Predictions of a model fitted to DFT for possibly hypothetical materials (not calculations).

With ML-r2SCAN+rVV10, we obtain for a neutral missing Ag atom (VAg) in NbAu2AgSe4 in P-42m (Ag-rich) a ΔE_f of 0.61 eV.
Calculations on a neutral missing Ge atom (VGe) in Ni4GeB in Pnma (Ge-rich) with ML-r²SCAN yield a ΔE_f of 1.85 eV.
With ML-r2SCAN+U, we obtain for a neutral missing O atom (VO) in MoNiO4 in C2/c (O-rich) a ΔE_f of 4.09 eV.
Calculations on a neutral missing O atom (VO) in Sn3Zn2CaSr9O18 in R-3c (O-rich) with ML-r²SCAN yield a ΔE_f of 4.61 eV.
With ML-r²SCAN, we obtain for a neutral Y vacancy in Y4SiSe2S in P2/m (Y-rich) a ΔE_f of 2.56 eV.
Calculations on a neutral missing Na atom (VNa) in ordered NaSi1.5Sn2.5 in Cmc2_1 (Na-rich) with ML-r²SCAN yield a ΔE_f of 1.30 eV.
Calculations on a neutral missing Ni atom (VNi) in Ni17Ta6Ge4Si3 in I4mm (Ni-rich) with ML-GGA-PBEsol yield a ΔE_f of 0.53 eV.
Calculations on a neutral missing Ca atom (VCa) in Rh2CaGe2 in I4/mmm (Ca-rich) with ML-r²SCAN yield a ΔE_f of 3.51 eV.
With ML-r2SCAN+rVV10, we obtain for a neutral O vacancy in Cs3NiSe3O11 in P4/ncc (O-rich) a ΔE_f of 0.97 eV.
Calculations on a neutral missing vanadium atom (Va_V) in CuV2O5 in Fddd (V-rich) with ML-r2SCAN+U yield a ΔE_f of 5.71 eV.
With ML-r²SCAN, we obtain for a neutral missing O atom (VO) in Ga2ThLu2CeO12 in P-1 (O-rich) a ΔE_f of 0.23 eV.
With ML-r²SCAN, we obtain for a neutral missing Al atom (VAl) in Zn3AlZr4 in P6_3/mmc (Al-rich) a ΔE_f of 2.60 eV.
With ML-r2SCAN+rVV10, we obtain for a neutral S vacancy in NiSc2S4 in Imma (S-rich) a ΔE_f of 3.20 eV.
With ML-r²SCAN, we obtain for a neutral missing W atom (VW) in Rh3W in P-43m (W-rich) a ΔE_f of 2.24 eV.
Calculations on a neutral O vacancy in RbNaMgP2O7 in Pna21 (O-rich) with ML-r²SCAN yield a ΔE_f of 4.59 eV.
Calculations on a neutral missing Mg atom (VMg) in ordered MgS0.5Se0.5 in Cmcm (Mg-rich) with ML-r²SCAN yield a ΔE_f of 4.89 eV.